compound	functional	remark	Young's modulus [GPa]
amorphous In52Zn27Sn21 oxide	ML-r²SCAN+rVV10	a learned potential made the glass	109
a-Si₀.₂₃₁C₀.₇₆₉:H (35 at.% H, mass density 2.002 g cm⁻³)	ML-r²SCAN+rVV10	a learned potential made the glass	119
amorphous Mo90Ba10 oxide	ML-r²SCAN+rVV10	a learned potential made the glass	38.9
molybdenum-zirconium-cobalt metallic glass (42 at.% Mo, 41 at.% Zr and 17 at.% Co)	ML-DFT-r2SCAN	a learned potential made the glass; the modulus is about 15% above a fully relaxed glass's	98
amorphous Zr90Na7Hf3 oxide	ML-r²SCAN+rVV10	a learned potential made the glass	133
amorphous indium-germanium-tellurium (5 at.% In, 29 at.% Ge and 66 at.% Te)	ML-r²SCAN+rVV10	a learned potential made the glass	22.9
amorphous Ga39W28Zn20In13 oxide	ML-r²SCAN+rVV10	a learned potential made the glass	66
a-Ta-Hf-Al-Ti-O (cation ratio Ta:Hf:Al:Ti = 36:27:25:12)	ML-r²SCAN+rVV10	a learned potential made the glass	120
amorphous germanium-tellurium-selenium (24 at.% Ge, 69 at.% Te and 7 at.% Se)	ML-r²SCAN+rVV10	a learned potential made the glass	19.3
a-Si-B-La-Al-O (cation ratio Si:B:La:Al = 31:29:21:19)	ML-r²SCAN+rVV10	a learned potential made the glass	67
iron-silicon-phosphorus metallic glass (73 at.% Fe, 11 at.% Si and 16 at.% P)	ML-DFT-r2SCAN	a learned potential made the glass; the modulus is about 15% above a fully relaxed glass's	155
a-Sc-Si-Ge-La-O (cation ratio Sc:Si:Ge:La = 33:29:19:19)	ML-r²SCAN+rVV10	a learned potential made the glass	88
amorphous B10P5Te85	ML-r²SCAN+rVV10	a learned potential made the glass	19.7
a-SiB₄.₂₃₁N₂.₄₆₂ (mass density 2.648 g cm⁻³)	ML-r²SCAN+rVV10	a learned potential made the glass	277
amorphous Si53Sr24Ca23 oxide	ML-r²SCAN+rVV10	a learned potential made the glass	67
a-La-Al-Si-O (cation ratio La:Al:Si = 51:25:24)	ML-r²SCAN+rVV10	a learned potential made the glass	84